Surrogate-model predictions

1. 2H-MoS2 (space group P63/mmc), Te at a site normally held by S in the first coordination shell of one Te atom in place of a host S atom: ML-HSE06 binding energy with pair and constituents neutral -0.13 eV
2. β-Ga2O3 (space group C2/m), nearest-neighbour configuration of interstitial O and Li on the Ga sublattice: ML-HSE06 defect-pair binding energy for Li_Ga(-2) + O_i(-2) → Li_Ga–O_i(-4) -1.02 eV
3. 4H-SiC, Al on Si's site next to Be on C's site: estimated HSE06 (remark: shallow levels aren't counted) ε(+1/0) − E_V 0.4 eV
4. La2O3 (space group P-3m1), Ni migration by the interstitial mechanism, hexagonal, charge +1: surrogate r2SCAN migration energy 0.66 eV
5. diamond cubic Si, Ag_Si-Be_i pair: estimated HSE06 E_B (neutral) 1.58 eV
6. wurtzite GaN (space group P63mc), Be on Ga's site next to Na on Ga's site: estimated HSE06 binding energy (positive if they attract) (Be_Ga(-1) + Na_Ga(0) → Be_Ga–Na_Ga(-1)) 0.69 eV
7. monoclinic HfO2 (space group P21/c), complex of iodine in place of one oxygen atom and lanthanum replacing a hafnium atom: ML-predicted HSE06 binding energy (positive if they attract) (I_O(+5) + La_Hf(+1) → I_O–La_Hf(+6)) 1.52 eV
8. alpha-Al2O3 (space group R-3c), one N atom in an interstitial position immediately neighbouring a single Fe interstitial: estimated HSE06 (remark: shallow levels aren't counted) distance of the +1/0 level below the conduction band 3.97 eV
9. anatase TiO2 (space group I41/amd), Ti monovacancy directly beside the Zn_Ti substitutional defect: estimated HSE06 energy gain upon Zn_Ti(0) + v_Ti(0) → Zn_Ti–v_Ti(0) 0.98 eV
10. baddeleyite (ZrO2), single Re atom replacing Zr as a nearest neighbour of Ge on the Zr sublattice: surrogate HSE06 (remark: shallow levels aren't counted) transition level for +1/-1 relative to the VBM 3.55 eV
11. α-quartz SiO2, V_O defect and an extra N atom between lattice sites on neighbouring sites: ML-HSE06 (remark: shallow levels aren't counted) 0/-1 transition level relative to the CBM (downward) 2.28 eV
12. wurtzite AlN (space group P63mc), complex of As at a N site and interstitial N: surrogate HSE06 (remark: shallow levels aren't counted) +2/+1 ionization level above the VBM 1.62 eV